Machine-learning estimates, not calculations

Within ML-estimated r2SCAN, Sc(Zn) diffusing via V(Zn) [-1] in ZnTe (F-43m) (zinc-blende) is found to have a migration enthalpy of 1.37 eV.
Si-site Zr with an adjacent Si vacancy, q = 0 in SiC (F-43m) (3C) was studied in estimated r2SCAN, where its rate-limiting migration barrier equals 5.59 eV.
The W interstitial [+1] in C (diamond-cubic) was studied in surrogate r2SCAN, where its migration barrier equals 2.94 eV.
Within ML-r²SCAN, diffusion of interstitial vanadium in monoclinic HfO₂ (net charge +5) is found to have a migration barrier of 2.13 eV.